These notes report only estimates from a machine-learned model of what the named methods would give, not calculations or measurements. Some random noise has been added.

When an extra C atom between lattice sites sitting between the amorphous Al2Ti2O7 film and the Si(001) surface (remark: an idealized interface; a learned potential made the glass) is treated with estimated r2SCAN, the minimum segregation energy (interface minus semiconductor interior, at the most favourable site) is -1.2 eV.
The estimated r2SCAN value of the minimum segregation energy (interface minus semiconductor interior, at the most favourable site) for one Se atom in place of a host Si atom at the interface between TaS2 (relaxed from COD 9007815) and Si(001) (remark: an idealized interface) is -1.1 eV.
In the case of the B-on-Si substitution at the interface of IrGa on SiGe(110) (remark: an idealized interface), the interface segregation energy (lowest-energy interface site minus semiconductor bulk site) from estimated r2SCAN is about -0.25 eV.
Based on estimated r2SCAN, the bulk-to-interface transfer energy (dopant energy at the best interface site minus that in the semiconductor) for Ge at a site normally held by Si placed at the Pd2Ge (Fe2P type)-on-Si(111) interface (remark: an idealized interface) is estimated at 0.2 eV.
Evaluating the segregation energy per dopant atom for an extra Cl atom between lattice sites at the interface that Ge(001) forms with Ni3Ge (remark: an idealized interface) with estimated r2SCAN gives about -2.8 eV.
Next is a substitutional N atom located at the Si(111)/Cu boundary (remark: an idealized interface), where estimated r2SCAN puts the dopant segregation energy at -1.8 eV.
For reference, the estimated r2SCAN interfacial segregation energy (energy at the preferred interface site, taking the semiconductor interior as zero) for Al on a host lattice site at the interface between Hf5Si3 and SiGe(110) (remark: an idealized interface) is -1.0 eV.
For the Cl_i defect at the interface of Ge(001) with an overlayer of CaSi (remark: an idealized interface), the estimated r2SCAN solute segregation energy (energy with the dopant at its preferred interface site less that with it in the semiconductor) is -4.1 eV.
Within estimated r2SCAN, the solute segregation energy (energy with the dopant at its preferred interface site less that with it in the semiconductor) for In occupying one Si site at the buried interface of amorphous Ta0.9Nb0.1O2.5-covered Si(001) (remark: an idealized interface; a learned potential made the glass) comes to about -0.4 eV.
Modelling a substitutional As atom at the Si(001) face beneath a layer of NbC (remark: an idealized interface) with estimated r2SCAN, one finds that the dopant segregation energy (best interface site relative to the semiconductor interior, negative if the interface is preferred) is -1.04 eV.
Using estimated r2SCAN, we find that the interfacial dopant segregation energy for the In_Ge substitutional defect at the interface of Eu on Ge(001) (remark: an idealized interface) is -0.9 eV.
Checked the estimated r2SCAN interfacial segregation energy (energy at the preferred interface site, taking the semiconductor interior as zero) for Te at a site normally held by Si at the interface that SiGe(110) forms with Hf5Ge3 (remark: an idealized interface) and got -1.7 eV.
The table lists the estimated r2SCAN dopant segregation energy (positive if the dopant prefers the semiconductor interior to every interface site) for Sn at a site normally held by Si at the interface between amorphous Sc0.8Y0.2O1.5 and Si(001) (remark: an idealized interface; a learned potential made the glass) as about 0.1 eV.
As for an interface between ScNi (relaxed from COD 1523178) and Si(001) containing a single Al atom replacing Si (remark: an idealized interface), the segregation energy (best interface site versus semiconductor bulk, negative values favour pile-up) with estimated r2SCAN comes out at -0.91 eV.
We report the estimated r2SCAN segregation energy (final minus initial energy as the dopant leaves the semiconductor interior for the best interface site) for Mn at an interstitial site at the interface of MoNi4 on Si(111) (remark: an idealized interface) as -2.2 eV.
As for one S atom in an interstitial position in the interfacial region of Re (hcp)/Si(111) (remark: an idealized interface), the segregation energy (final minus initial energy as the dopant leaves the semiconductor interior for the best interface site) with estimated r2SCAN comes out at -1.4 eV.
In this work, the dopant segregation energy (positive if the dopant prefers the semiconductor interior to every interface site) for the Sc_i defect where ScGe meets Si(110) (remark: an idealized interface) at the estimated r2SCAN level is -2.3 eV.
The estimated r2SCAN number for the interface segregation energy (referenced to the dopant inside the semiconductor, negative if the best interface site attracts it) of C on a host lattice site at the PdCu3 (relaxed from COD 5910109)/Si(111) interface (remark: an idealized interface) is about -1.2 eV.
